* ZrBaCsF7 (space group Cmcm): ML-r2SCAN shifted to the HSE06 gap Abbe number 86
* Rb5VNi8P6O30 (space group P-1): ML-r2SCAN+U shifted to the HSE06 gap Abbe number 15.2
* LiTaP2O8 (space group C2/m): ML-r2SCAN shifted to the HSE06 gap Abbe number 37.2
* Bi6Sn3Dy2Sr3O21 (space group P-1): ML-r2SCAN shifted to the HSE06 gap+SOC Abbe number 17.4
* GeH2S (space group Pnna): ML-r2SCAN+rVV10 shifted to the HSE06 gap Abbe number 22.1
* SnNa2SO6 (space group P-31c): ML-r2SCAN shifted to the HSE06 gap Abbe number 52.8
* AlGaNa2O4 (space group I-4): ML-r2SCAN shifted to the HSE06 gap Abbe number 48.3
* C6H14ClNO (space group P2_1): ML-r2SCAN+rVV10 shifted to the HSE06 gap Abbe number 64
* CsCo2RhCl8 (space group R-3): ML-r2SCAN+U+rVV10 shifted to the HSE06 gap Abbe number 12.7
* CoSO4 (space group I-4): ML-r2SCAN+U shifted to the HSE06 gap Abbe number 53.7
* MnMg2Na2BaS5 (space group Cmcm): ML-r2SCAN shifted to the HSE06 gap Abbe number 18.9
* TlRbSiSe3 (space group C2/m): ML-r2SCAN+rVV10 shifted to the HSE06 gap Abbe number 9.5
* WKCsS4 (space group P2_1/m): ML-r2SCAN+rVV10 shifted to the HSE06 gap Abbe number 8.4
* Ac2NaCsF8 (space group Pmmm): ML-r2SCAN shifted to the HSE06 gap Abbe number 92
* Mn6H12N2S2 (space group P2_1/c): ML-r2SCAN+rVV10 shifted to the HSE06 gap Abbe number 11.9
* WAl6O12 (space group R-3): ML-r2SCAN shifted to the HSE06 gap Abbe number 32.2
* K2Br3H (space group C2/m): ML-r2SCAN+rVV10 shifted to the HSE06 gap Abbe number 36.6
* AlGaF6 (space group R32): ML-r2SCAN shifted to the HSE06 gap Abbe number 120
* Ca4Sb2O9 (space group P2_1/c): ML-r2SCAN shifted to the HSE06 gap Abbe number 41.0
* Na2SnO3 (space group C2/c): ML-r2SCAN shifted to the HSE06 gap Abbe number 35.5
* B11H13P5 (space group P-1): ML-r2SCAN+rVV10 shifted to the HSE06 gap Abbe number 19.0
* Nb2YCs3O8 (space group P-3m1): ML-r2SCAN shifted to the HSE06 gap Abbe number 38.7
* SnMg2S4 (space group P4_122): ML-r2SCAN+rVV10 shifted to the HSE06 gap Abbe number 12.2
* Zn2LiFN4 (space group Pmn2_1): ML-r2SCAN shifted to the HSE06 gap Abbe number 19.9
* BaMg2P2O8 (space group P-3m1): ML-r2SCAN shifted to the HSE06 gap Abbe number 76
* Pb3MgO4 (space group Pmn2_1): ML-r2SCAN shifted to the HSE06 gap Abbe number 9.3
* C4O6CoN14 (space group P-1): ML-r2SCAN+rVV10 shifted to the HSE06 gap Abbe number 28.1
* RhIn5Cl8 (space group Cmmm): ML-r2SCAN+U shifted to the HSE06 gap Abbe number 7.9
* Bi2Ba2O5 (space group P2_1/c): ML-r2SCAN shifted to the HSE06 gap Abbe number 14.5
* Cs5IBr4 (space group I4/mmm): ML-r2SCAN+rVV10 shifted to the HSE06 gap Abbe number 34.0
* W2Ni2CaRa3O12 (space group P1): ML-r2SCAN+U shifted to the HSE06 gap Abbe number 27.1
* C22Li16Cd3N30S6 (space group P-1): ML-r2SCAN+rVV10 shifted to the HSE06 gap Abbe number 26.9